ML-r2SCAN+U+rVV10 predicts that Cl₄InOTl in C2/m has a DOS effective mass m*_DOS (holes) of 6.0 mₑ. ML-r2SCAN+U+rVV10 gives Br₆InMnTl in P312 a DOS effective mass m*_DOS (holes) of 1.80 mₑ. ML-DFT-r2SCAN predicts that MoO2(ZrO3) in Cc has a DOS effective mass m*_DOS (holes) of 5.8 mₑ. ML-r2SCAN+U predicts that BaLi3Ca2Mg3F18 in P-1 has a DOS effective mass m*_DOS (holes) of 10.0 mₑ.